Estimated by a model fitted to DFT

Within ML-predicted HSE06, the Ga_Al-Co_i complex in alpha-Al2O3 (space group R-3c) (remark: shallow levels aren't counted) is found to have a (0/-1) level measured from the valence band maximum of 6.53 eV.

Within ML-estimated HSE06, the Na_Hf-P_Zr complex in Hf0.5Zr0.5O2 in hafnia's polar orthorhombic form, with Hf and Zr in alternate (001) planes (remark: shallow levels aren't counted) is found to have a transition level for +1/0 relative to the VBM of 0.92 eV.